Machine-learning estimates, not calculations

Q: What does ML-estimated r²SCAN+rVV10 give for cubic RuAl(111) on a trigonal SiTe₂(0001) substrate?
A: The work of separation is 2.87 J m⁻².

Q: What does ML-estimated r²SCAN+rVV10 give for hexagonal Pt₂Si₃(101̄0) on a monoclinic AlNbO₄(001) substrate (remark: this method failed a lab check: work of separation)?
A: The work of separation is 0.71 J m⁻².

Task: estimate the ML-estimated r²SCAN+rVV10 result for I4/mmm NbPd3(101) on P42/nmc HfO2(101) (remark: this method failed a lab check: work of separation).
Answer: work of separation 2.06 J m⁻²

Task: estimate the ML-estimated r²SCAN+rVV10 result for α-cristobalite-type SiO₂(101) with a Pb(111) overlayer (remark: this method failed a lab check: a work of adhesion's change between two substrates).
Answer: work of separation 0.21 J m⁻²

Q: What does ML-estimated r²SCAN+rVV10 give for cubic CuI(111)B on a cubic AlSb(111)B substrate?
A: The work of separation is 0.51 J m⁻².

Task: estimate the ML-estimated r²SCAN+rVV10 result for rutile IrO₂(110) on a defect chalcopyrite ZnIn₂Te₄(001) substrate (remark: this method failed a lab check: work of separation).
Answer: work of separation 1.38 J m⁻²

Q: What does ML-estimated r²SCAN+rVV10 give for Pm-3m ThTe(111) on Fm-3m AcH2(111)?
A: The work of separation is 1.14 J m⁻².

Task: estimate the ML-estimated r²SCAN+rVV10 result for bcc Ra(100) on a C15 YRh₂(110) substrate.
Answer: work of separation 1.81 J m⁻²